Estimated by a model fitted to DFT

At the ML-r2SCAN+rVV10 level, P213 PtAl(110) on F-43m ZnS(110) (remark: this method failed a lab check: work of separation) shows an interface separation energy of 1.33 J/m^2. According to ML-r2SCAN+rVV10, TaSi₂(101̄1) (P6₄22)/InSe(0001) (P6₃/mmc) (remark: this method failed a lab check: work of separation) has an interface separation energy of 0.54 J/m^2. According to ML-r2SCAN+rVV10, MoO₂(010) (P2₁/c)/SrTl(110) (Pm3̄m) has an interface separation energy of 1.48 J/m^2. According to ML-r2SCAN+rVV10, Pm-3m MgAg(100) on Fm-3m Li3Sb(111) (remark: this method failed a lab check: work of separation) has an interface separation energy of 1.05 J/m^2. At the ML-r2SCAN+rVV10 level, Al(110) (Fm3̄m)/TaSi₂(101̄0) (P6₄22) shows an interface separation energy of 3.43 J/m^2. According to ML-r2SCAN+rVV10, Si(110) (Fd3̄m)/BiFeO₃(112̄0) (R3c) has an interface separation energy of 2.41 J/m^2. According to ML-r2SCAN+rVV10, Be(101̄1) (P6₃/mmc)/LiZn(111) (Fd3̄m) has an interface separation energy of 1.61 J/m^2. According to ML-r2SCAN+rVV10, NbBO₄(100) (I4₁/amd)/YCuS₂(100) (Pnma) has an interface separation energy of 0.49 J/m^2.